Approximate values from a learned model:

| compound | space group | theory | predicted E_gap with SO coupling [eV] |
|---|---|---|---|
| Tl2IrO3 | P21/c | ML-r2SCAN+rVV10 | 0.28 |
| Li2PuTe3 | C2/m | ML-r2SCAN+rVV10 | 0.10 |
| Nb3S5 | P1, #1 | ML-r²SCAN | 0.00 |
| Cr4ScMg6K5Ge2Se6 | C2/m, #12 | ML-HSE | 0.56 |